formula  space group  case  functional  remark  result
La2Zn2O5  Pnma  -  ML-r2SCAN  -  clamped-ion dielectric permittivity ε(∞) 4.49
Sr20Si2I6N13Cl3  P1  -  ML-r2SCAN  -  ion-clamped dielectric constant (r²SCAN) 4.49
BaY2Se4  I-42d  -  ML-r²SCAN+rVV10  -  bulk modulus 60 GPa
SrSiSb2Se8  P-1  -  ML-HSE06  -  clamped-ion dielectric permittivity ε(∞) 7.46
AuTiAs2  I41/amd  -  ML-r2SCAN  -  bulk modulus 112 GPa
Ca2(SeO4)(TeO3)  P21  -  ML-r2SCAN  without LO-TO splitting  highest Γ-point phonon frequency 910 cm^-1
Ba3In2P4  C2/c  Tb on In's site, in the growth that favours it most  ML-r²SCAN+rVV10 with HSE06 band edges  further charges may be stable  formation energy ΔEf with the Fermi level at the center of the bandgap 0.94 eV
CaSb2O4  Pbcm  -  ML-r2SCAN  -  E_form -2.02 eV/atom
Rb8Ge8Pb3Br30  R3m  -  ML-r²SCAN+rVV10  -  electron effective mass 0.38 mₑ
Na6AlAs3  P63/m  (10-10) facet, from the bulk band edges  ML-HSE06  -  VBM depth below vacuum 3.09 eV
K5SbS  I41md  -  ML-HSE06  -  estimated band gap 1.28 eV
Cs4Na2BiSb  P-6m2  -  ML-r²SCAN+rVV10  -  effective mass (holes) 2.38 mₑ
Cmcm CrB(010) on C2/m Lu2Si2O7(010), fit 2  -  -  ML-r²SCAN+rVV10  this method failed a lab check  work of separation per unit area 1.69 J/m2
LaVO4  P21/c  interstitial H  ML-r²SCAN with HSE06 band edges  further charges may be stable  (+1/0) CTL above the VBM 3.62 eV
Ca3BeO4  Pm-3m  at 300 K  ML-r²SCAN+U  -  kL (no isotope scattering) 7.1 W/mK
LuY3O6  C2  Zr-for-Lu substitution (Zr_Lu), in the growth that favours it most  ML-r²SCAN with HSE06 band edges  further charges may be stable  formation energy ΔEf with the Fermi level at the center of the bandgap -1.53 eV
BaSrMnS3  Pnma  (110) facet  ML-r²SCAN+rVV10  -  VBM depth below vacuum 4.15 eV
Na4YSb3S8  R-3m  -  ML-r2SCAN  -  clamped-ion dielectric permittivity ε(∞) 7.82
Sc2TcPt  Fm-3m  (100) surface  ML-r2SCAN  -  surface energy 2.09 J/m2
Ga2GeS  Pm  at 300 K  ML-r²SCAN+rVV10  -  kL (no isotope scattering) 11.2 W/mK
Cu4ScSe4  P-3m1  (10-12) surface  ML-r²SCAN+rVV10  -  WF 5.24 eV
Ba0.37Te0.3Se0.26Sn0.07 glass  -  -  ML-r²SCAN+rVV10  a learned potential made the glass  formation energy E_f -1.25 eV/atom
CuMgF4  C2/c  (110) facet, from the bulk band edges  ML-r2SCAN  -  VBM depth below vacuum 7.43 eV
Al2Te3 (aluminum telluride)  P21/c  at 300 K  ML-r2SCAN  -  kL (no isotope scattering) 1.53 W/mK
C12H10CdNp2O4  P-1  -  ML-r²SCAN+rVV10  -  effective mass (holes) 24.7 mₑ
hexagonal Pd2Si(10-10)/orthorhombic Bi2GeO5(100) interface  -  -  ML-r²SCAN+rVV10 with HSE06 band edges  this method failed a lab check  Ec − EF at the interface 0.62 eV
NaNbO3/Ca0.5Pb0.5Hf0.25Ge0.75O3, pseudomorphic on SrTiO3(001)  -  -  an ML model of a dielectric-dependent hybrid+SOC  this method failed a lab check  valence band offset (NaNbO3 relative to Ca0.5Pb0.5Hf0.25Ge0.75O3) -1.23 eV
AgAlGe2O6  C2/c  N on O's site  ML-DD-RSH-CAM  further charges may be stable  (+1/0) CTL above the VBM 1.31 eV
Al5O3N3  Pmm2  -  ML-HSE06  -  clamped-ion dielectric permittivity ε(∞) 3.26
Ca2BiO2(PO4)  Pc  -  ML-r²SCAN+rVV10  -  bulk modulus 73 GPa
Sr3Ni5O12  Pm  (201) facet  ML-r2SCAN  -  VBM depth below vacuum 4.55 eV
silicon yttrium tantalum oxynitride glass (Si0.67Y0.2Ta0.13O1.357N0.405)  -  -  ML-HSE06  a learned potential made the glass  estimated Eg including tail states 4.08 eV